Estimated by a model fitted to DFT

ML-r2SCAN+rVV10 predicts that I4₁/amd YSi₂(103) on top of I4₁md TaP(103) has an interfacial work of separation of 2 J m-2.

ML-r2SCAN+rVV10 predicts that P6₃/mmc NbSe₂(0001) on top of P4/nmm BaZrN₂(001) (remark: this method failed a lab check: work of separation) has an interfacial work of separation of 0.9 J m-2.

ML-r2SCAN+rVV10 predicts that I-42d CdSnP₂(101) on top of P4₂/mnm MnO₂(110) has an interfacial work of separation of 1.3 J m-2.

ML-r2SCAN+rVV10 predicts that C2/m Pt₃Si(11-1) on top of P4mm BaTiO₃(100) (remark: this method failed a lab check: work of separation) has an interfacial work of separation of 1.4 J m-2.

ML-r2SCAN+rVV10 predicts that P6₃mc CdS(11-20) on top of Fm-3m Rb₂O(110) has an interfacial work of separation of 0.9 J m-2.

ML-r2SCAN+rVV10 predicts that Im-3m Li(110) on top of Pbcn W₂C(010) has an interfacial work of separation of 3 J m-2.

ML-r2SCAN+rVV10 predicts that Pm-3m ScAl₃(110) on top of Fm-3m ScSb(100) has an interfacial work of separation of 1.6 J m-2.

ML-r2SCAN+rVV10 gives P-6m2 MoC(10-10) on top of C2/c SrAl₄O₇(100) (remark: this method failed a lab check: work of separation) an interfacial work of separation of 0.6 J m-2.

ML-r2SCAN+rVV10 gives I4/mmm CaO₂(001) on top of Pmc2₁ ScAlN₂(010) [wurtzite (10-10)] an interfacial work of separation of 2.5 J m-2.

ML-r2SCAN+rVV10 predicts that P4₂/mnm GeO₂(100) on top of Pbcn Rh₂O₃(001) has an interfacial work of separation of 1.9 J m-2.

ML-r2SCAN+rVV10 gives R-3m Ba₃As₂O₈(01-12) on top of Pnnm InS(100) an interfacial work of separation of 0.5 J m-2.

ML-r2SCAN+rVV10 predicts that I4/mmm ZrH₂(112) on top of P-3m1 CaMg₂Bi₂(10-11) (remark: this method failed a lab check: work of separation) has an interfacial work of separation of 1.3 J m-2.

ML-r2SCAN+rVV10 predicts that R-3 CaSnF₆(01-12) on top of Pbam Bi₂Al₄O₉(010) has an interfacial work of separation of 0.2 J m-2.

ML-r2SCAN+rVV10 gives Pm-3n Mo₃Si(100) on top of Cmcm NiB(010) an interfacial work of separation of 3.7 J m-2.

ML-r2SCAN+rVV10 gives Pnnm CuSe₂(010) on top of P6₃/mmc Ti₃Al(0001) an interfacial work of separation of 3.2 J m-2.

ML-r2SCAN+rVV10 predicts that Fm-3m TiN(100) on top of Pnma MoGe₂(001) has an interfacial work of separation of 2.2 J m-2.